Predictions of a model fitted to DFT for known or invented materials (not first-principles results).

According to ML-r2SCAN meta-GGA, the (10-1) surface of ScRhCl6 (C2) has an adsorption energy of F by r2SCAN of 0.73 eV. At the ML-r2SCAN meta-GGA level, MnRh$_6$In$_5$(1 1 0) surface (No. 65) shows a work function of 4.34 eV.